Rough figures, taken from calculations and perturbed at random

Q: What does approximate HSE06 give for the Mg_Ga-Si_Ga pair in zinc-blende GaP (F-43m)?
A: The association energy for Mg_Ga(-1) + Si_Ga(+1) → Mg_Ga–Si_Ga(0) is 0.5 eV.

Task: estimate the approximate HSE06 result for C in place of one O atom next to Y on the Al site in alpha-Al2O3 (R-3c).
Answer: reaction energy gain for C_O(-1) + Y_Al(0) → C_O–Y_Al(-1) -0.4 eV